Within ML-r²SCAN shifted to the HSE06 gap, Mo4Cd2KH3F32 (R-3m, #166) is found to have a direct absorption onset at α = 10 μm⁻¹ of 5.80 eV. C4H9Br2NO2Sn2 (P-1, #2) was studied in ML-r²SCAN+rVV10, where its E_coh (SOC) equals 4.04 eV/atom.